# A fitted model's guesses for possibly hypothetical materials (not calculations)

* HgZn₂Te₃ (#36), F at the Te position: ML-HSE06 (remark: further charges may be stable) trap level E_t − E_v (+/0) 0.9 eV
* Al0.8125Ga0.1875As/In0.75Ga0.25As0.1875P0.8125 on GaAs(110): ML-HSE06 + spin-orbit coupling (remark: this method failed a lab check) valence band offset E_v(Al₀.₈₁₂₅Ga₀.₁₈₇₅As) − E_v(In₀.₇₅Ga₀.₂₅As₀.₁₈₇₅P₀.₈₁₂₅) -0.3 eV
* Tl₂Pd₃Se₄ (#69), (001) surface: ML-r2SCAN surface formation energy 0.1 J/m2
* amorphous Mn83Si7P6Al4: ML-r2SCAN (remark: a learned potential made the glass) ρ 5.7 g/cc
* CaGeIrO₆ (#149): ML-r2SCAN bulk elastic modulus 119 GPa
* Zn(BH₄)₂ (#1): ML-r2SCAN and HSE06 total (electronic + ionic) dielectric constant 4.6
* cubic NbN(100) deposited on orthorhombic SrCaSi(100): ML-r2SCAN+rVV10 (remark: this method failed a lab check) ideal work of separation (W_sep) 0.8 J/m2
* InAs/Cd₀.₅₆₂₅Mg₀.₄₃₇₅Te heterojunction, (110) orientation, at the in-plane lattice constant of MgTe: ML-HSE06 + spin-orbit coupling (remark: this method failed a lab check) valence band offset E_v(InAs) − E_v(Cd₀.₅₆₂₅Mg₀.₄₃₇₅Te) 0.6 eV